rhombohedral LaY3ZnIn3Te9 (space group R-3m, #166) by ML-r2SCAN+rVV10 -> F_vib(50 K) 15.5 meV per atom
RbSbO3 (space group Fd-3m) by ML-r²SCAN -> F_vib(50 K) 61.2 meV per atom
hexagonal Zr10In3Cu2Pd3 (space group P63/mcm, #193) by ML-r²SCAN -> F_vib(50 K) 23.7 meV per atom
monoclinic NaB3O5 (sodium triborate) (space group C2/c, #15) by ML-r²SCAN -> F_vib(50 K) 119.7 meV per atom
rhombohedral Sr2Ti3O8 (space group R-3m, #166) by ML-r²SCAN -> F_vib(50 K) 64.0 meV per atom
orthorhombic Pr2Te4SeO (space group Amm2, #38) by ML-r2SCAN+rVV10 -> F_vib(50 K) 24.3 meV per atom
triclinic SbB7O12 (space group P-1, #2) by ML-r²SCAN -> F_vib(50 K) 123.0 meV per atom
tetragonal MgZnGe2As4 (space group I-4, #82) by ML-r2SCAN+rVV10 -> F_vib(50 K) 33.7 meV per atom